These calculated values have been blurred a little, so none is exact.

For reference, the approximate DFT-r2SCAN migration barrier Em in the [0 1 0] direction for vacancy-assisted diffusion of substitutional F on O sites in Al2O3 (C2/m, No. 12, θ-phase, 1+ charge state) (remark: At the highest saddle the closed shell isn't the lowest electronic state) is about 3.84 eV.
Modelling a C-for-O substitution neighboring a C-for-O substitution in alpha-Al2O3 (R-3c, No. 167) (remark: a level of C_O–C_O may be missing) with approximate DFT-r2SCAN, one finds that the charge-state transition level (1+/0) referenced to the VBM is about 3.68 eV.
The approximate HSE06 + SOC value of the VBO (CdTe − Zn0.3125Cd0.125Mg0.5625Te) for a cadmium telluride/Zn0.3125Cd0.125Mg0.5625Te heterostructure, pseudomorphic on CdTe(001) is about 0.45 eV.
Approximate DFT-r2SCAN E(d = 3.53 Å) − E(nearest pair) for q = 0 (lowest found) for a Mg-for-Ga substitution neighboring a F-for-O substitution in monoclinic Ga2O3: 0.08 eV.
For GeH on BiOBr, approximate r²SCAN+rVV10 with HSE06 band edges gives the CBO (GeH − BiOBr) as about 2.18 eV.
Approximate DFT-HSE06 predicts the partition energy in Si0.5Ge0.5 relative to Si for the Si0.5Ge0.5/Si(001) interface containing Li interstitials (incorporated dose: 1.69x10^14 at/cm2) (remark: the alloy is an ordered stand-in) to be -0.06 eV.
According to approximate r²SCAN (Ansatz, on VASP's structure), the electron SBH shift for B for Si in plane 4 (site 4, with 4 Si as neighbours) at a contact of amorphous Ti0.50Si0.50 on Si, sample 1 equals about 0.59 eV.
